Estimates, from a fitted model

# ML-estimated bandgap [eV]; ML-estimated room-temperature thermal conductivity [W/m·K]; ML-estimated bulk modulus [GPa]
K4Ge3Se14 = 2.0 0.9 16.2
VFe3Se4S = 0.48 2.0 45.2
Ge0.5Ir0.5O2 = 1.3 19 270
K3ZnSbSe4 = 2.2 0.69 18.8
Cs2ZnSi0.06Ge2.94Se8 = 2.3 0.61 18.8
Cd0.94Zn0.06As = 0.62 1.4 58
Ba3Sn1.14Bi1.86Se8 = 1.0 0.42 39.2
P63/mmc Ba6Nd2Pb4O17 = 2.2 1.5 103